{"compound": "orthorhombic ordered CsRb₁.₅K₀.₅TaO₄", "space_group": "P2₁2₁2", "method": "ML-DFT-r2SCAN", "m_h* [m_0]": 13}
{"compound": "orthorhombic AlCuPO₄·H₂O", "space_group": "Pna2₁", "method": "ML-DFT-r2SCAN", "m_h* [m_0]": 11}
{"compound": "cubic Er₂Si₂O₇", "space_group": "Fd3̄m", "method": "ML-DFT-r2SCAN", "m_h* [m_0]": 2.1}
{"compound": "Mg2Mn3V2O8(CO3)", "space_group": "C2", "method": "ML-r2SCAN+U", "m_h* [m_0]": 10}
{"compound": "Rb2MnGeCl6", "space_group": "R3", "method": "ML-r2SCAN+U+rVV10", "m_h* [m_0]": 1.4}
{"compound": "monoclinic Ba₁₆Re₆O₃₇", "space_group": "C2/m", "method": "ML-DFT-r2SCAN", "m_h* [m_0]": 10}
{"compound": "La6Ti3Be2Cd4Te18", "space_group": "P-1", "method": "ML-r2SCAN+rVV10", "m_h* [m_0]": 4}
{"compound": "orthorhombic CsAgZnS₂", "space_group": "Cmme", "method": "ML-r2SCAN+rVV10", "m_h* [m_0]": 0.9}